Properties predicted by machine learning for real and hypothetical materials (not calculations).

ML-r2SCAN run on PbSn/HfSiO4 gate stack (remark: a learned potential made the glass) finished: unrelaxed work of separation = 0.18 J/m^2
ML-r2SCAN run on largely disordered Pt3Lu on amorphous ZrO2 (remark: a learned potential made the glass) finished: unrelaxed work of separation = 3.13 J/m^2
ML-r2SCAN run on crystalline MoC on amorphous HfSiO4 (remark: a learned potential made the glass) finished: unrelaxed work of separation = 0.88 J/m^2
ML-r2SCAN run on LuPt on amorphous SiO2 (remark: a learned potential made the glass) finished: unrelaxed work of separation = 1.74 J/m^2
ML-r2SCAN run on Sr3Bi/HfO2 gate stack (remark: a learned potential made the glass) finished: unrelaxed work of separation = 2.47 J/m^2
ML-r2SCAN run on largely disordered LaTc/SiO2 gate stack (remark: a learned potential made the glass) finished: unrelaxed work of separation = 2.82 J/m^2
ML-r2SCAN run on Ni3Bi/HfSiO4 gate stack (remark: a learned potential made the glass) finished: unrelaxed work of separation = 0.16 J/m^2
ML-r2SCAN run on crystalline Ni3Sr/ZrO2 gate stack (remark: a learned potential made the glass) finished: unrelaxed work of separation = 2.74 J/m^2
ML-r2SCAN run on largely disordered IrLu/Al2O3 gate stack, with 4.5 O/nm² at the interface (remark: a learned potential made the glass) finished: unrelaxed work of separation = 3.87 J/m^2
ML-r2SCAN run on Ni3Ru/HfO2 gate stack (remark: a learned potential made the glass) finished: unrelaxed work of separation = 1.99 J/m^2
ML-r2SCAN run on crystalline Ta3HfN4/SiO2 gate stack (remark: a learned potential made the glass) finished: unrelaxed work of separation = 0.54 J/m^2
ML-r2SCAN run on IrV/HfSiO4 gate stack (remark: a learned potential made the glass) finished: unrelaxed work of separation = 1.88 J/m^2